Surrogate-model predictions

Formula; Method; Remark; W_sep [J m-2]
ScRh₃(100) [Pm3̄m] deposited on Ni₂Ge(001) [Pnma]; ML-predicted r2SCAN+rVV10; -; 3.9
MnSb(101̄0) [P6₃/mmc] deposited on MoP(101̄1) [P6̄m2]; ML-predicted r2SCAN+rVV10; -; 2.3
CuAl₂(110) [I4/mcm] deposited on Zn₂PN₃(100) [Cmc2₁]; ML-predicted r2SCAN+rVV10; this method failed a lab check: work of separation; 1.6
P6/mmm MgB2(10-10) on I41/amd ZrSiO4(110); ML-predicted r2SCAN+rVV10; this method failed a lab check: work of separation; 1.8
Ti₃InN(100) [Pm3̄m] deposited on NiB(010) [Cmcm]; ML-predicted r2SCAN+rVV10; -; 4.4
Cmcm SrSn(111) on I4/mmm MoSi2(101); ML-predicted r2SCAN+rVV10; -; 1.6
P63/mmc Hf(0001) on P6422 TaSi2(10-10); ML-predicted r2SCAN+rVV10; -; 4.1
ZrRh₃(100) [Pm3̄m] deposited on SnF₄(001) [I4/mmm]; ML-predicted r2SCAN+rVV10; this method failed a lab check: work of separation; 1.5
Pm-3m LuMg(111) on Pm-3m YPt3(111); ML-predicted r2SCAN+rVV10; -; 3.8
I4/m Zr5Te4(110) on P-6m2 WN(10-10); ML-predicted r2SCAN+rVV10; -; 1.4
YbIn(100) [Pm3̄m] deposited on K₂S(111) [Fm3̄m]; ML-predicted r2SCAN+rVV10; this method failed a lab check: work of separation; 0.6
Pm-3m MgPd(110) on P63/mmc Hf(10-11); ML-predicted r2SCAN+rVV10; -; 3.1